Estimated by a model fitted to DFT

With estimated r²SCAN+rVV10, we obtain for B₁₃C₂ (01-15) grown on TiAlN₂ (001) [rock salt (100)] a work of separation (WoS) of 2.83 J m-2.

With estimated r²SCAN+rVV10, we obtain for HfW₂ (111) grown on YCu₅ (11-21) a work of separation (WoS) of 4.1 J m-2.

Calculations on Cmcm TaB(010) on P63/mcm Sc5Si3(10-10) with estimated r²SCAN+rVV10 yield a work of separation (WoS) of 3.99 J m-2.

Calculations on the zircon-type hafnium silicate (101)/chromium (110) interface with estimated r²SCAN+rVV10 (remark: this method failed a lab check: a work of adhesion's change between two substrates) yield an interfacial cleavage energy of 1.63 J m-2.

Calculations on P4/mmm TiAl(001) on Fm-3m GeTe(100) with estimated r²SCAN+rVV10 (remark: this method failed a lab check: work of separation) yield a work of separation (WoS) of 2.88 J m-2.

Calculations on Ta₅B₆ (010) grown on cubic gallium nitride (110) with estimated r²SCAN+rVV10 (remark: this method failed a lab check: work of separation) yield a work of separation (WoS) of 2.77 J m-2.

Calculations on Fm-3m KCl(100) on F-43m CdTe(110) with estimated r²SCAN+rVV10 yield a work of separation (WoS) of 0.23 J m-2.

Calculations on chromium tetraboride (001) grown on lithium cyanamide (101) with estimated r²SCAN+rVV10 (remark: this method failed a lab check: work of separation) yield a work of separation (WoS) of 0.91 J m-2.

Calculations on R-3c InF3(0001) on F-43m BN(111)B with estimated r²SCAN+rVV10 yield a work of separation (WoS) of 1.77 J m-2.

With estimated r²SCAN+rVV10, we obtain for Pm-3n V3Sb(110) on P3121 BiPO4(10-10) (remark: this method failed a lab check: work of separation) a work of separation (WoS) of 2.57 J m-2.

With estimated r²SCAN+rVV10, we obtain for TbZn (110) grown on tantalum arsenide (001) a work of separation (WoS) of 3.29 J m-2.

Calculations on sodium fluoride (100) grown on zinc indium telluride (100) with estimated r²SCAN+rVV10 yield a work of separation (WoS) of 0.16 J m-2.

With estimated r²SCAN+rVV10, we obtain for the orthorhombic perovskite-type lanthanum scandate (100)/silver (001) interface (remark: this method failed a lab check: a work of adhesion's change between two substrates) an interfacial cleavage energy of 0.93 J m-2.

With estimated r²SCAN+rVV10, we obtain for Pm-3m Cu3Au(111) on Fm-3m PbSe(111) (remark: this method failed a lab check: work of separation) a work of separation (WoS) of 0.74 J m-2.

With estimated r²SCAN+rVV10, we obtain for cubic cadmium sulfide (100) grown on orthorhombic strontium zirconate (101) a work of separation (WoS) of 1.14 J m-2.

Calculations on the berlinite-type aluminum phosphate (10−12)/CuPd (110) interface with estimated r²SCAN+rVV10 (remark: this method failed a lab check: a work of adhesion's change between two substrates) yield an interfacial cleavage energy of 0.56 J m-2.

Calculations on RbYS₂ (0001) grown on calcium iodide (0001) with estimated r²SCAN+rVV10 yield a work of separation (WoS) of 0.17 J m-2.

Calculations on P63/mmc Ru(10-11) on I41/a SrWO4(101) with estimated r²SCAN+rVV10 (remark: this method failed a lab check: work of separation) yield a work of separation (WoS) of 0.83 J m-2.

With estimated r²SCAN+rVV10, we obtain for ScNiSb (110) grown on yttrium disilicate (010) a work of separation (WoS) of 1.1 J m-2.

Calculations on NbIr₃ (110) grown on BaMoO₃ (100) with estimated r²SCAN+rVV10 yield a work of separation (WoS) of 3.17 J m-2.

Calculations on platinum dioxide (100) grown on monoclinic gallium oxide (100) with estimated r²SCAN+rVV10 yield a work of separation (WoS) of 1.62 J m-2.

Calculations on Cmcm TaB(010) on Fddd TiSi2(111) with estimated r²SCAN+rVV10 yield a work of separation (WoS) of 4.24 J m-2.

With estimated r²SCAN+rVV10, we obtain for P4/nmm LaCuOS(001) on P-4m2 InGaP2(112) [zincblende (110)] a work of separation (WoS) of 1.12 J m-2.

Calculations on V₃Sb (111) grown on InSiTe₃ (0001) with estimated r²SCAN+rVV10 (remark: this method failed a lab check: work of separation) yield a work of separation (WoS) of 2.49 J m-2.